compound & space group & theory & result \\
\hline
WInRb$_{2}$F$_{6}$ & Fm$\bar{3}$m & ML-r²SCAN+U & valence-band hole effective mass 6 mₑ \\
La$_{2}$B$_{2}$Ti$_{3}$O$_{12}$ & Fmm2 & ML-r²SCAN & valence-band hole effective mass 5 mₑ \\
MgCs$_{2}$CSeS$_{3}$ & P2$_{1}$/c & ML-r²SCAN, averaged at 300 K, over all directions & avg. m$_{h}$* 4 mₑ \\
(H3O)Na3(UO2)2(OsO3)4·H2O & P-1 & ML-r²SCAN+rVV10 & valence-band hole effective mass 6 mₑ \\
ZnPb$_{2}$Si$_{2}$O$_{7}$ & P4$_{2}$/mnm & ML-r²SCAN & valence-band hole effective mass 2.4 mₑ \\
C$_{6}$H$_{10}$N$_{3}$O$_{11}$As$_{2}$Tb & C2/c & ML-r²SCAN+rVV10 & valence-band hole effective mass 13 mₑ \\
C$_{12}$H$_{11}$NO$_{2}$S & P$\bar{1}$ & ML-r²SCAN+rVV10 & valence-band hole effective mass 9 mₑ \\
Na$_{3}$As (trisodium arsenide) & P6$_{3}$cm & ML-HSE06 with spin-orbit coupling where it matters, averaged at 300 K, over all directions & HSE06 mean hole effective mass m$_{h}$* 1.8 mₑ \\
C7H8O2 & P21/c & ML-r²SCAN+rVV10 & valence-band hole effective mass 7 mₑ \\
InGaSe3 & Cmc21 & ML-r²SCAN+rVV10 & valence-band hole effective mass 0.9 mₑ \\
B$_{2}$Ca$_{2}$CuO$_{6}$ & P2$_{1}$/c & ML-r²SCAN & valence-band hole effective mass 7 mₑ \\
SnNaSbSe$_{3}$ & P2$_{1}$/c & ML-r²SCAN+rVV10 & valence-band hole effective mass 0.5 mₑ \\